Calculated results with some random noise added

## Cu2O in Pn-3m, N on O's site next to Zn on Cu's site
approximate HSE06 results
binding energy (positive if they attract) (between neutral defects): 1.94 eV

## 4H-carborundum, vacancy-Ge pair (V$_\text{Si}$–Ge$_\text{Si}$)
approximate HSE06 results
remark: Ge_Si–v_Si(0) can rearrange into a lower defect; Ge_Si–v_Si can rearrange into a lower defect; v_Si can rearrange into a lower defect
binding energy (positive if they attract) (between neutral defects): 0.25 eV

## baddeleyite-type hafnium(IV) oxide, Li-Al pair (Li$_\text{i}$–Al$_\text{Hf}$)
approximate HSE06 results
binding energy (positive if they attract) (between neutral defects): 5.44 eV

## alpha-aluminum(III) oxide, La-C pair (La$_\text{Al}$–C$_\text{O}$)
approximate HSE06 results
remark: the host may rearrange around C_O–La_Al(+2)
binding energy (positive if they attract) (C_O(+2) + La_Al(0) → C_O–La_Al(+2)): 1.55 eV

## rutile tin(IV) oxide, vacancy-Nb pair (V$_\text{O}$–Nb$_\text{Sn}$)
approximate HSE06 results
binding energy (positive if they attract) (Nb_Sn(+1) + v_O(0) → Nb_Sn–v_O(+1)): -0.03 eV

## diamond cubic elemental silicon in Fd$\bar{3}$m, No. 227, Si-Sn pair (Si$_\text{i}$–Sn$_\text{Si}$)
approximate HSE06 results
binding energy (positive if they attract) (Sn_Si(0) + Si_i(+2) → Sn_Si–Si_i(+2)): 0.24 eV

## β-Ga2O3 in C2/m, F on O's site next to Ge on Ga's site
approximate HSE06 results
binding energy (positive if they attract) (F_O(+1) + Ge_Ga(+1) → F_O–Ge_Ga(+2)): -0.68 eV

## wurtzite beryllium monoxide in P6$_{3}$mc, No. 186, B-B pair (B$_\text{Be}$–B$_\text{Be}$)
approximate HSE06 results
binding energy (positive if they attract) (between neutral defects): 3.37 eV

## alpha-quartz silicon(IV) oxide, Cu-Mg pair (Cu$_\text{i}$–Mg$_\text{Si}$)
approximate HSE06 results
remark: Mg_Si–Cu_i(+1) can rearrange into a lower defect; Mg_Si–Cu_i can rearrange into a lower defect; the host may rearrange around Mg_Si(0)
binding energy (positive if they attract) (Mg_Si(0) + Cu_i(+1) → Mg_Si–Cu_i(+1)): 3.24 eV

## h-boron nitride in P6$_{3}$/mmc, No. 194, Be-Be pair (Be$_\text{B}$–Be$_\text{B}$)
approximate HSE06 results
binding energy (positive if they attract) (Be_B(-1) + Be_B(0) → Be_B–Be_B(-1)): 0.02 eV

## wurtzite GaN in P63mc, As on N's site next to Li on Ga's site
approximate HSE06 results
remark: As_N–Li_Ga can rearrange into a lower defect
binding energy (positive if they attract) (As_N(+1) + Li_Ga(0) → As_N–Li_Ga(+1)): 3.14 eV

## β-trisilicon tetranitride in P6$_{3}$/m, No. 176, O-Mg pair (O$_\text{i}$–Mg$_\text{Si}$)
approximate HSE06 results
remark: Mg_Si–O_i can rearrange into a lower defect
binding energy (positive if they attract) (Mg_Si(-2) + O_i(0) → Mg_Si–O_i(-2)): 0.65 eV